Calculated results with some random noise added

monoclinic HfO2 in P21/c, Ba on Hf's site next to a vacancy of O; approximate HSE06; energy gain upon Ba_Hf(-2) + v_O(+2) → Ba_Hf–v_O(0) 2.68 eV
beta-Ga2O3, C_O-Si_Ga pair; approximate HSE06; binding energy of the complex formed via C_O(-2) + Si_Ga(+1) → C_O–Si_Ga(-1) 0.7 eV
bulk hexagonal BN, B on N's site next to N on B's site; approximate HSE06; thermodynamic charge transition level (0/-2) from the valence band 2.77 eV
alpha-Al2O3 in R-3c, complex of C on the O site and a N atom occupying an O site; approximate HSE06; pair binding energy (C_O(0) + N_O(-1) → C_O–N_O(-1)) 1.19 eV
HfZrO4 in Pc, complex of tantalum in place of one hafnium atom and an extra, interstitial oxygen atom, an ordered alloy; approximate HSE06; energy lowering upon pairing, Ta_Hf(+1) + O_i(0) → Ta_Hf–O_i(+1) 0.11 eV
monoclinic ZrO2 in P21/c, interstitial H next to interstitial H; approximate HSE06; binding energy (positive if they attract) (Fermi level at the host's own trapped hole's level) 0.47 eV
wurtzite GaN, Li on Ga's site next to Mg on Ga's site; approximate HSE06 (remark: the host may rearrange around Li_Ga–Mg_Ga(+1)); reaction energy gain for Li_Ga(+1) + Mg_Ga(0) → Li_Ga–Mg_Ga(+1) 1.11 eV
ZnTe in F-43m, interstitial Ru diffusion, zinc-blende, charge 0, unpaired electrons: 2; approximate HSE06 (remark: The search reached its limit of time before it had tried every likely hop, so a lower path is likelier than usual); rate-limiting migration barrier (in all three dimensions) 0.8 eV
zircon-type ZrSiO4, Al atom occupying a Si site next to a vacancy on the O site; approximate HSE06; ε(0/-1) above the valence band maximum 4.16 eV
beta-Si3N4, O_N-V_N pair; approximate HSE06 (remark: the host may rearrange around O_N(0)); binding energy with pair and constituents neutral 2.93 eV
wurtzite ZnO, one Li atom in an interstitial position directly beside Li on the Zn sublattice; approximate HSE06 (remark: a level of Li_Zn(0) may be missing; Li_Zn probably holds its hole too weakly here); binding energy in the neutral charge state 3.63 eV
orthorhombic Si2N2O, complex of the O vacancy and the V_O defect at nearest-neighbour separation; approximate HSE06; energy released by the reaction v_O(-1) + v_O(0) → v_O–v_O(-1) 0.66 eV
MoS2 in P63/mmc, K_int with charge +1, bulk 2H; approximate HSE06 (remark: r2SCAN's barrier changed by -0.35 eV from the smaller supercell to the larger, so it may not be converged in the cell's size); activation energy for migration (within the (0 0 1) plane) 1.19 eV
InGaZnO4 in P2/m, complex of a vacancy on the In site and a V_O vacancy, an ordered alloy; approximate HSE06; transition level for 0/-1 relative to the VBM 1.32 eV
silicon, As on Si's site next to Zn on Si's site; approximate HSE06; charge-conserving binding energy for As_Si(+1) + Zn_Si(0) → As_Si–Zn_Si(+1) 0.77 eV
B3 AlAs, As vacancy beside a vacancy on the Al site; approximate HSE06; transition level above valence band (+1/0) 0.57 eV
hafnon, HfSiO4, Al_Si substitution paired with a missing oxygen atom; approximate HSE06; binding energy (attraction positive) for Al_Si(-1) + v_O(+2) → Al_Si–v_O(+1) 0.94 eV
LaAlO3 in R-3c, mobile interstitial Pt carrying total charge 0, rhombohedral; approximate HSE06; activation energy for migration (in all three dimensions) 1.37 eV
zinc-blende GaAs, Sb on interstitial sites with charge +1; approximate r2SCAN; activation energy for migration (in all three dimensions) 0.43 eV
hexagonal La2O3 in P-3m1, vacancy of O next to a vacancy of O; approximate HSE06; ε(+2/+1) − E_V 3.61 eV
litharge-type SnO, first-neighbour pair formed by a vacancy on the O sublattice and the O monovacancy; approximate HSE06; binding energy with pair and constituents neutral 0.29 eV
3C-SiC in F-43m, N_C-V_C complex; approximate HSE06; energy gain upon N_C(+1) + v_C(0) + 2 e⁻ → N_C–v_C(-1) 0.85 eV
cubic Sc2O3 in Ia-3, complex of fluorine at an oxygen site and fluorine on the oxygen site; approximate HSE06; E(0/-1) − E_VBM 5.52 eV
rutile TiO2, nearest-neighbor pair of an oxygen vacancy and substitutional magnesium on the titanium sublattice; approximate HSE06 (remark: sensitive to the host's soft mode); location of ε(0/-1) above the valence band edge 3.41 eV